amorphous In4Ge96 | ML-r²SCAN+rVV10 (remark: a learned potential made the glass) | formation energy: 0.20 eV atom⁻¹